Calculated results with some random noise added

4H-SiC, fluorine interstitial defect (Fᵢ)
functional: approximate hybrid DFT (HSE06)
transition level above valence band (+1/-1): 0.94 eV

sapphire (Al₂O₃), calcium-zinc pair (Ca(Al)–Zn(Al))
functional: approximate hybrid DFT (HSE06)
remark: the host may rearrange around Ca_Al–Zn_Al(+1)
transition level above valence band (+1/0): 1.18 eV

hexagonal La2O3 in P-3m1, Ge on La's site next to a vacancy of O
functional: approximate hybrid DFT (HSE06)
transition level above valence band (+3/+1): 2.64 eV

monoclinic HfO₂, nitrogen-nitrogen pair (N(O)–N(O))
functional: approximate hybrid DFT (HSE06)
transition level above valence band (+2/+1): 2.55 eV

diamond cubic Si, gallium-sulfur pair (Ga(Si)–S(Si))
functional: approximate hybrid DFT (HSE06)
transition level above valence band (+1/0): 0.37 eV

zincblende SiGe, tin-vacancy pair (Sn(Ge)–V(Ge)), long-range-ordered alloy
functional: approximate hybrid DFT (HSE06)
remark: Sn_Ge–v_Ge(-1) can rearrange into a lower defect; Sn_Ge–v_Ge(-2) can rearrange into a lower defect
transition level above valence band (-1/-2): 0.46 eV

bixbyite In₂O₃ in Ia-3, cubic, molybdenum-fluorine pair (Mo(In)–Fᵢ)
functional: approximate hybrid DFT (HSE06)
transition level above valence band (+1/0): 2.67 eV

C in Fd-3m, Ge on C's site next to a vacancy of C
functional: approximate hybrid DFT (HSE06)
transition level above valence band (-1/-2): 3.22 eV

monoclinic Ga₂O₃, nitrogen-vacancy pair (N(O)–V(O))
functional: approximate hybrid DFT (HSE06)
transition level above valence band (+1/-1): 3.23 eV

HfZrO₄ in Pc, monoclinic, magnesium-yttrium pair (Mg(Hf)–Y(Zr)), long-range-ordered alloy
functional: approximate hybrid DFT (HSE06)
transition level above valence band (-1/-3): 1.74 eV

quartz (SiO₂) in P3₂21, trigonal, carbon-carbon pair (C(Si)–C(Si))
functional: approximate hybrid DFT (HSE06)
remark: the host may rearrange around C_Si–C_Si(-1); the host may rearrange around C_Si–C_Si(-2); some electrons of C_Si–C_Si(-2) may be the host's own
transition level above valence band (-1/-2): 7.17 eV

wurtzite GaN, phosphorus-vacancy pair (P(N)–V(Ga))
functional: approximate hybrid DFT (HSE06)
remark: P_N–v_Ga can rearrange into a lower defect
transition level above valence band (-2/-3): 3.19 eV

zincblende InP, tin-vacancy pair (Sn(In)–V(In))
functional: approximate hybrid DFT (HSE06)
remark: Sn_In–v_In(+1) can rearrange into a lower defect; Sn_In–v_In(0) can rearrange into a lower defect; Sn_In–v_In can rearrange into a lower defect
transition level above valence band (+1/0): 0.32 eV

zincblende BN, carbon-silicon pair (C(N)–Si(B))
functional: approximate hybrid DFT (HSE06)
transition level above valence band (+1/0): -0.44 eV

beta-Si₃N₄, aluminum-germanium pair (Al(Si)–Ge(Si))
functional: approximate hybrid DFT (HSE06)
transition level above valence band (0/-1): 0.47 eV

monoclinic ZrO2 in P21/c, C on O's site next to interstitial F
functional: approximate hybrid DFT (HSE06)
remark: C_O–F_i(+2) can rearrange into a lower defect; C_O–F_i(0) can rearrange into a lower defect; the host may rearrange around C_O–F_i(0); C_O–F_i can rearrange into a lower defect
transition level above valence band (+2/0): 2.57 eV

MgO in Fm-3m, F on O's site next to a vacancy of O
functional: approximate hybrid DFT (HSE06)
transition level above valence band (+2/+1): 3.02 eV

alpha-SnO in P4/nmm, F on O's site next to Y on Sn's site
functional: approximate hybrid DFT (HSE06)
remark: F_O–Y_Sn(+2) has rearranged away from the named sites; F_O–Y_Sn(0) has rearranged away from the named sites
transition level above valence band (+2/0): 0.76 eV

cubic Y₂O₃ in Ia-3, cubic, germanium-nitrogen pair (Ge(Y)–N(O))
functional: approximate hybrid DFT (HSE06)
transition level above valence band (+4/+3): 1.55 eV

zincite (ZnO), sulfur-vacancy pair (S(O)–V(Zn))
functional: approximate hybrid DFT (HSE06)
remark: S_O–v_Zn(+4) can rearrange into a lower defect; S_O–v_Zn(+4) may not be converged; S_O–v_Zn can rearrange into a lower defect
transition level above valence band (+4/+1): 0.83 eV

2H-MoS₂ in P6₃/mmc, hexagonal, nitrogen-niobium pair (N(S)–Nb(Mo))
functional: approximate hybrid DFT (HSE06)
transition level above valence band (0/-1): -0.26 eV

alpha-quartz GeO2 in P3121, Ti on Ge's site
functional: approximate hybrid DFT (HSE06)
transition level above valence band (+1/0): 0.18 eV

zincblende GaP in F-43m, cubic, cadmium-zinc pair (Cd(Ga)–Zn(Ga))
functional: approximate hybrid DFT (HSE06)
transition level above valence band (-1/-2): 0.43 eV

sphalerite-type CdTe, silver-arsenic pair (Ag(Cd)–As(Te))
functional: approximate hybrid DFT (HSE06)
remark: the host may rearrange around Ag_Cd–As_Te(0)
transition level above valence band (0/-1): 0.56 eV

HfSiO4 in I41/amd, B on Si's site next to B on Si's site
functional: approximate hybrid DFT (HSE06)
remark: the host may rearrange around B_Si–B_Si(+1); a lower state of B_Si–B_Si(+1) may be missing
transition level above valence band (+1/-2): 1.38 eV

2H-WSe₂ in P6₃/mmc, hexagonal, tungsten divacancy (V(W)–V(W))
functional: approximate hybrid DFT (HSE06)
remark: the host may rearrange around v_W–v_W(-1)
transition level above valence band (-1/-2): 0.71 eV

zinc-blende AlAs in F-43m, Al vacancy
functional: approximate hybrid DFT (HSE06)
remark: v_Al can rearrange into a lower defect
transition level above valence band (0/-1): 1.07 eV